# Predictions of a model fitted to DFT for possibly hypothetical materials (not simulated directly)

We ran ML-r2SCAN+rVV10 on Fm-3m Ir(111) grown on P-6m2 WN(10-10), fit 3 (remark: this method failed a lab check) and found that its work of separation W_sep is 3.0 J/m2.

We ran ML-r2SCAN+rVV10 on Ia-3 La2O3(110) grown on Amm2 KNbO3(010) (remark: this method failed a lab check) and found that its work of separation W_sep is 1.2 J/m2.

We ran ML-r2SCAN+rVV10 on Fm-3m CoSi2(111) grown on I4_1/a CaWO4(112) (remark: this method failed a lab check) and found that its work of separation W_sep is 0.8 J/m2.

When P4/nmm Ba2OTe(001) grown on Pm-3m LaAlO3(110) is calculated with ML-r2SCAN+rVV10 (remark: this method failed a lab check), the work of separation W_sep is 0.5 J/m2.

We ran ML-r2SCAN+rVV10 on P4_12_12 TeO2(110) grown on Fm-3m Pt(111) (remark: this method failed a lab check) and found that its work of separation W_sep is 1.2 J/m2.

We ran ML-r2SCAN+rVV10 on Fm-3m Co(110) on Pm-3m SrTiO3(100) (remark: this method failed a lab check) and found that its work of separation W_sep is 1.9 J/m2.

When C2/m TaSb2(001) grown on Fm-3m Cs2SnCl6(111) is calculated with ML-r2SCAN+rVV10 (remark: this method failed a lab check), the work of separation W_sep is 1.0 J/m2.

When I4/mmm In(101) on P63mc CdS(0001)A is calculated with ML-r2SCAN+rVV10 (remark: this method failed a lab check), the work of separation W_sep is 0.8 J/m2.